Machine-learning estimates, not calculations

ML-predicted hybrid DFT (HSE06) predicts that a pair made of Mg on the Si site and a Si vacancy (Mg$_{\mathrm{Si}}$–V$_{\mathrm{Si}}$) in quartz (silica) [P3$_{2}$21] (remark: shallow levels aren't counted) has a transition level above valence band (0/-1) of 2.92 eV.
ML-hybrid DFT (HSE06) predicts that a pair made of Be on the Si site and vanadium at an interstitial site in 4H-silicon carbide (remark: shallow levels aren't counted) has a transition level above valence band (+2/+1) of 0.29 eV.